LaGa5Ni2Bi3Sb2 in R3m was studied in ML-r2SCAN meta-GGA, where its Im ε_inter at ħω = 3 eV equals 18.4.
Within ML-r2SCAN meta-GGA, YNi4Zn2Sn intermetallic in #123 is found to have an Im ε_inter at ħω = 3 eV of 9.0.
Within ML-r2SCAN meta-GGA, CaYPt2Ge4 (calcium yttrium platinum germanide) in #166 is found to have an Im ε_inter at ħω = 3 eV of 11.5.
Within ML-r2SCAN meta-GGA, MgRh3Cu2 intermetallic in #191 is found to have an Im ε_inter at ħω = 3 eV of 11.4.
LaIrZnGa2 intermetallic in #123 was studied in ML-r2SCAN meta-GGA, where its Im ε_inter at ħω = 3 eV equals 14.6.
Within ML-r2SCAN meta-GGA, Y4IrAsS2 in #10 is found to have an Im ε_inter at ħω = 3 eV of 9.5.
Within ML-r2SCAN meta-GGA, Sc3MnAs3Rh6 in #47 is found to have an Im ε_inter at ħω = 3 eV of 15.6.
Within ML-r2SCAN meta-GGA, Ca3P3CuGe2 in #189 is found to have an Im ε_inter at ħω = 3 eV of 14.4.